Sr3Hf9Co4Ge12 (space group R3m, no. 160) / ML-r2SCAN / imaginary part of the dielectric constant at a wavelength of 633 nm: 18.2
NbPt2Li (space group Cm) / ML-r2SCAN / imaginary part of the dielectric constant at a wavelength of 633 nm: 22.7
Y3NiMg3Sn2 (space group P-62m, no. 189) / ML-r2SCAN / imaginary part of the dielectric constant at a wavelength of 633 nm: 19.9
Ca2Rh (space group Pnma) / ML-r2SCAN / imaginary part of the dielectric constant at a wavelength of 633 nm: 14.9
BaPtSn4 (space group Pmma, no. 51) / ML-r2SCAN / imaginary part of the dielectric constant at a wavelength of 633 nm: 24.5
Ba8RhOs2Sb (space group P2/m, no. 10) / ML-r2SCAN / imaginary part of the dielectric constant at a wavelength of 633 nm: 11.3
Nd4Y5Sn6Ru10 (space group P42/mcm, no. 132) / ML-r2SCAN / imaginary part of the dielectric constant at a wavelength of 633 nm: 19.5
Y2Pt3Zn (space group R-3m, no. 166) / ML-r2SCAN / imaginary part of the dielectric constant at a wavelength of 633 nm: 18.9
MnFeCu6Se2S6 (space group I-4m2, no. 119) / ML-r2SCAN / imaginary part of the dielectric constant at a wavelength of 633 nm: 7.6
TiMn6Ni3W2 (space group R3m) / ML-r2SCAN / imaginary part of the dielectric constant at a wavelength of 633 nm: 30.8
ScIn2 (space group Imma) / ML-r2SCAN / imaginary part of the dielectric constant at a wavelength of 633 nm: 23.7
Y2Si5 (space group Pmmn, no. 59) / ML-r2SCAN / imaginary part of the dielectric constant at a wavelength of 633 nm: 20.4